Estimates, from a fitted model

# ML-estimated heat of formation [eV per atom]; ML-estimated melting point [K]; ML-estimated room-temperature thermal conductivity [W/(m K)]
Ni3O4: -1.1 1600 10.2
Na2GdBiO6: -2.0 1400 1.97
CrCl5: -0.78 330 1.13
La5Sn3: -0.79 1900 1.25
Li2CuF4: -2.6 960 2.61
NaH2F3: -2.2 370 3.02
AlIO: -2.2 1200 4.02
Ge3Co: -0.11 980 15.9